Formula & Symmetry & Case & Theory & Remark & Result \\
\hline
Au3TaTe4 & P-43m & interstitial H & an ML model of the study of a defect (r²SCAN+rVV10, against HSE06's band edges) & further charges may be stable & defect formation enthalpy at mid-gap E$_{F}$ under the growth conditions most favourable to the defect 1.4 eV \\
hexagonal Mo$_{3}$ScC$_{6}$ & No. 182 & (11-24) slab & ML-r2SCAN & - & vacuum work function 4.2 eV \\
B2OS2 & Cmc21 & B migration by the vacancy mechanism, charge: 3, path: the easiest & ML-r²SCAN+rVV10 on a learned potential's paths & - & activation energy for migration 1.6 eV \\
molybdite-structured MoO$_{3}$(100) covered by Au(001) & - & - & ML-r²SCAN+rVV10 with HSE06 band edges & - & n-SBH 0.4 eV \\
monoclinic AlCaSiO$_{4}$F & No. 15 & Si-site Mn (MnSi) & ML-HSE06 & further charges may be stable & (-/0) defect level above the top of the valence band 3.1 eV \\
CdPb on amorphous HfO2 with 2 O/nm² between them & - & - & ML-r2SCAN & a learned potential made the glass & work per unit area to separate the interface without relaxation 1.7 J/m^2 \\
Y2Zr2Sn6Ge7 & Pmm2 & (112) surface & ML-r2SCAN & - & vacuum work function 4.1 eV \\
orthorhombic RuK$_{3}$O$_{3}$ & No. 63 & - & ML-r2SCAN & - & average lattice thermal conductivity κ$_{L}$ at 300 K without isotope scattering (Boltzmann transport equation, r2SCAN) 1.7 W/mK \\
PbSnO$_{3}$/CaTiO$_{3}$ on a (001) LaGaO$_{3}$ substrate & - & - & an ML model of a dielectric-dependent hybrid + spin-orbit coupling & this method failed a lab check & conduction-band offset (CaTiO$_{3}$ minus PbSnO$_{3}$) 0.1 eV \\
hexagonal Ga$_{2}$NiHf$_{6}$ & No. 189 & Ga/Ni site exchange, charge: 0 & ML-r2SCAN & - & formation energy of a close antisite pair 1.2 eV \\
non-crystalline silicon tantalum lanthanum oxynitride (Si$_{0.35}$Ta$_{0.35}$La$_{0.3}$O$_{1.12}$N$_{0.603}$) & - & - & ML-HSE06 & a learned potential made the glass & predicted E$_{g}$ including tail states 3.7 eV \\
trigonal Nb$_{2}$AlK$_{2}$CsO$_{8}$ & No. 147 & (11-22) slab & ML-r2SCAN & - & ionization potential (IP) 5.6 eV \\
HoMnB4 & I4/mmm & - & ML-r2SCAN & - & shear elastic modulus 179 GPa \\
rhombohedral ZnGeF$_{6}$ & No. 148 & - & ML-r2SCAN & - & bulk modulus B$_{0}$ 34 GPa \\
Ni$_{3}$Sn$_{4}$ on Si(111) & - & - & ML-r2SCAN & - & γ$_{int}$ 0.6 J/m^2 \\
tetragonal AlGeN$_{2}$ & No. 99 & - & ML-PBEsol & - & electron-phonon resistivity at 300 K 11 μΩ·cm \\